Estimates from a network trained on simulations

According to ML-r²SCAN+rVV10, monolayer WSSe (S side down) on Ag(100) has an unrelaxed work of adhesion of 0.70 J/m^2. At the ML-r²SCAN+rVV10 level, the WSi2N4 monolayer/HfSiS interface shows an unrelaxed work of adhesion of 0.32 J/m^2. At the ML-r²SCAN+rVV10 level, the Bi2Se3 monolayer/Pd(100) interface shows an unrelaxed work of adhesion of 2.35 J/m^2. According to ML-r²SCAN+rVV10, the ZrS3 monolayer/TaSe2 interface has an unrelaxed work of adhesion of 0.28 J/m^2. At the ML-r²SCAN+rVV10 level, the ZrS3 monolayer/graphite interface shows an unrelaxed work of adhesion of 0.32 J/m^2. At the ML-r²SCAN+rVV10 level, the GaSe monolayer/PdTe2 interface shows an unrelaxed work of adhesion of 0.25 J/m^2. At the ML-r²SCAN+rVV10 level, monolayer PdS2 on MoSi2(110) shows an unrelaxed work of adhesion of 1.56 J/m^2. At the ML-r²SCAN+rVV10 level, the PtS2 monolayer/Ca2N interface shows an unrelaxed work of adhesion of 2.19 J/m^2. According to ML-r²SCAN+rVV10, the ZrSe2 monolayer/CuZn(110) interface has an unrelaxed work of adhesion of 0.69 J/m^2. At the ML-r²SCAN+rVV10 level, the phosphorene monolayer/Fe(110) interface shows an unrelaxed work of adhesion of 3.87 J/m^2. According to ML-r²SCAN+rVV10, the h-BN monolayer/Pd(100) interface has an unrelaxed work of adhesion of 0.62 J/m^2. According to ML-r²SCAN+rVV10, the PdS2 monolayer/ZrSiSe interface has an unrelaxed work of adhesion of 0.28 J/m^2. At the ML-r²SCAN+rVV10 level, the InSe monolayer/Ru(10-10) interface shows an unrelaxed work of adhesion of 3.72 J/m^2. According to ML-r²SCAN+rVV10, monolayer antimonene on Cu(100) has an unrelaxed work of adhesion of 1.25 J/m^2. According to ML-r²SCAN+rVV10, monolayer WSi2N4 on Rh(110) has an unrelaxed work of adhesion of 0.83 J/m^2. At the ML-r²SCAN+rVV10 level, the WSe2 monolayer/1T-TaS2 interface shows an unrelaxed work of adhesion of 0.33 J/m^2.